Rough figures, taken from calculations and perturbed at random

Q: What does approximate HSE06 give for Al_{Si}–Cᵢ in 4H-SiC?
A: The binding energy (positive if they attract) (Al_Si(0) + C_i(+2) + h⁺ → Al_Si–C_i(+3)) is 1.34 eV.

Q: What does approximate HSE06 give for S_{O}–Liᵢ in monoclinic HfO₂ [P2₁/c] (remark: some electrons of S_O–Li_i(0) may be the host's own; a level of S_O–Li_i may be missing)?
A: The binding energy (positive if they attract) (between neutral defects) is -0.16 eV.